Surrogate-model predictions

Formula	Symmetry	Case	Method	Result
rutile SnO2	P42/mnm	Ta on Sn's site next to interstitial Fe	surrogate hybrid DFT (HSE06)	E_b for (Ta(Sn)-Feᵢ) (q = +3) from Ta(Sn) (q = +1) + Feᵢ (q = +2) (positive if bound) -0.57 eV
alpha-quartz SiO2	P3221	Ge on Si's site next to O on Si's site	ML-estimated hybrid DFT (HSE06)	E_b for (Ge(Si)-O(Si)) (q = 0) from Ge(Si) (q = 0) + O(Si) (q = 0) (positive if bound) 0.31 eV
Si (silicon)	-	nearest-neighbor Clᵢ–Oᵢ pair	ML-estimated hybrid DFT (HSE06)	E_b for (Clᵢ-Oᵢ) (q = +1) from Clᵢ (q = +1) + Oᵢ (q = 0) (positive if bound) 0.72 eV
ZnO (zinc oxide)	-	nearest-neighbor Be(Zn)–Na(Zn) pair	estimated hybrid DFT (HSE06)	E_b for (Be(Zn)-Na(Zn)) (q = -1) from Be(Zn) (q = 0) + Na(Zn) (q = -1) (positive if bound) 0.18 eV